Calculated results with some random noise added

monoclinic HfO2 [No. 14], Mg-S pair (Mg(Hf)–S(O)) by approximate HSE06 => pair binding energy (positive = bound) for E_F at the CBM 0.59 eV
C [No. 227], Sn–vacancy pair (Sn(C)–v(C)) by approximate HSE06 => pair binding energy (positive = bound) for (Sn(C)-v(C))[+2] formed from Sn(C)[0] + v(C)[+2] 9.3 eV
beta-Ga2O3 [C2/m], C on O's site next to Ca on Ga's site by approximate HSE06 => pair binding energy (positive = bound) for (C(O)-Ca(Ga))[0] formed from C(O)[+1] + Ca(Ga)[-1] 0.7 eV
alpha-quartz GeO2 [No. 152], P-Si pair (P(Ge)–Si(Ge)) by approximate HSE06 => pair binding energy (positive = bound) for (P(Ge)-Si(Ge))[+1] formed from P(Ge)[+1] + Si(Ge)[0] 0.23 eV
cubic GaAs, O-vacancy pair (O(As)–v(Ga)) by approximate HSE06 (remark: v_Ga can rearrange into a lower defect) => pair binding energy (positive = bound) for (O(As)-v(Ga))[-1] formed from O(As)[+1] + v(Ga)[-2] 1.32 eV
zircon-type ZrSiO4, F-La pair (F(O)–La(Zr)) by approximate HSE06 => pair binding energy (positive = bound) for E_F at midgap 0.57 eV
HfZrO4 [Pc], Ta on Hf's site next to interstitial O, an ordered alloy by approximate HSE06 (remark: the host may rearrange around Ta_Hf–O_i(-3)) => pair binding energy (positive = bound) for (Ta(Hf)-O(i))[-3] formed from Ta(Hf)[-1] + O(i)[-2] 0.49 eV
zinc-blende InP [F-43m], Cd on In's site next to interstitial H by approximate HSE06 => pair binding energy (positive = bound) for E_F at midgap 1.13 eV